Wherever a method is named below, the value is a machine-learned estimate of what it would give, not a calculation or measurement. Some random noise has been added.

System: the Na-on-Ga substitution adjacent to the Sb-on-O substitution in Ga2O3; functional: estimated HSE06; binding energy (neutral pair relative to its separate neutral parts, positive if bound): 3.8 eV.
The value we adopt for the estimated HSE06 pair binding energy of an extra Pt atom between lattice sites directly beside substitutional Ru in silicon (remark: all defects neutral) is 1.73 eV.
Going by estimated r2SCAN+rVV10, the work of separation (relaxed, with the impurity staying on whichever surface gives the lower energy) for Sb(0001) on corundum-type Al2O3(0001) with P at 1.33 monolayer coverage between them (remark: this method failed a lab check: a work of adhesion's change between two substrates) should be 0.4 J/m².
Estimated interface segregation energy (referenced to the dopant inside the semiconductor, negative if the best interface site attracts it) for one P atom in place of a host Si atom at the interface of Cd on Si(111) (remark: an idealized interface) (estimated r2SCAN): about -1.1 eV.
For substitutional Ta on the Hf site directly beside Ga substituting for Hf in HfZrO4 (remark: all defects neutral), the pair binding energy at the estimated HSE06 level of theory is 4.20 eV.
Going by estimated HSE06, the neutral complex binding energy for one Cl atom in an interstitial position and one Co atom in an interstitial position in adjacent positions in the wurtzite BeO lattice should be 5.08 eV.
The relaxed adhesion energy (work per area to split the interface, minimized over which surface keeps the impurity) for Cr(110) in contact with rock salt-type NaF(001) across an interface containing 9.6 B atoms per square nanometre (remark: this method failed a lab check: a work of adhesion's change between two substrates), according to estimated r2SCAN+rVV10, is about 0.6 J/m2.
In the estimated HSE06 description of an extra Nb atom between lattice sites as a nearest neighbour of substitutional P on the O site in θ-Al2O3 (remark: all defects neutral), the defect-pair binding energy is 5.5 eV.
The estimated HSE06 number for the neutral complex binding energy of the 1NN complex of Y on the Ga sublattice with Ni substituting for In in InGaAs2 is -0.24 eV.
For Mg on the Si sublattice at the interface between Nb3Ga (relaxed from COD 1522559) and Si(111) (remark: an idealized interface), the estimated r2SCAN segregation energy is about -3.1 eV.
